Estimates, from a fitted model

For each compound: ML-estimated indentation hardness [GPa]; ML-estimated Debye temperature Θ_D [K]; ML-estimated melting point T_m [K]
CeAl₃C₃ (P6₃/mmc) = 12, 630, 2084
Li₂Al = 1.7, 470, 808
KSe (dipotassium diselenide) = 0.69, 190, 876
HfCu₅Pd₂ = 4.8, 300, 1398
CeCa₂HfSi₃ = 5.4, 300, 1698
BaGa₂Ge₂ (P3̄m1) = 3.7, 280, 1090
LaCeTe3Au = 1.8, 180, 1508
Fe0.04Ta0.96Os = 8.0, 310, 2902
Er₀.₉₅Gd₀.₀₅Ga₂ = 3.3, 300, 1604
AlBV = 10, 790, 2086
NbC0.6975Ru0.2325 (Fm-3m) = 9, 500, 2670
Ni₀.₃₈₄Pd₀.₀₁₆Fe₀.₄Cr₀.₂ = 2.0, 430, 1476
Ti0.82Ta0.1Cr0.54Al0.54 = 6.7, 420, 1621
Y5Mg2S12 = 3.9, 340, 1641
Fe₂.₀₁Mn₀.₀₂₉₇Mg₀.₀₀₀₃Mo₂.₉₈O₈ = 6.2, 440, 1556
Nb0.9N0.1C0.969 = 26, 800, 3349
CoIn₆ (Pm3̄m) = 1.2, 160, 555
Eu₂Cu₂Sn₅ = 2.4, 210, 1016
Mo₂PtCoC₂ = 11, 450, 1776
Zn₀.₉₉Si₀.₇₄Ag₀.₁Ge₀.₂₈Cu₁.₈₆Se₄ = 3.2, 270, 1188
Ca₂V₄O (Fd3̄m) = 5.1, 360, 1481
Ce3Fe2Cu6Sn4Rh2 = 4.8, 240, 1237
Mn₂W₃O₈ = 8, 380, 1706
Nb₀.₀₄Ti₀.₉₆C₀.₉₇ = 31, 910, 3292
HfTi₂ = 2.8, 290, 1864
Ti2AlGa = 4.1, 480, 1741
LiGdLu2Se5 = 2.7, 220, 1691
Tl₃PS₃ = 0.50, 120, 641
GaAg2Pd3S6 = 2.4, 230, 1097
Y₅Zr₂Si₇ = 7.5, 450, 2086
GdPt3B = 5.2, 260, 1938
Zr₂B₃ (Cmcm) = 24, 780, 2996